Estimated by a model fitted to DFT

Fm-3m Ag(111) on P63/mmc Zr2InN(0001)
functional: estimated r2SCAN+rVV10
work per unit area to separate the interface into two free surfaces: 2.99 J m-2

Fm-3m Pd(100) on P42/mnm MoO2(100)
functional: estimated r2SCAN+rVV10
work per unit area to separate the interface into two free surfaces: 1.58 J m-2

YSi2(10-10) (P6/mmm) on ZnSb2O6(101) (P42/mnm)
functional: estimated r2SCAN+rVV10
remark: this method failed a lab check: work of separation
work per unit area to separate the interface into two free surfaces: 1.92 J m-2

Si(110) (Fd-3m) on KBr(100) (Fm-3m)
functional: estimated r2SCAN+rVV10
work per unit area to separate the interface into two free surfaces: 0.24 J m-2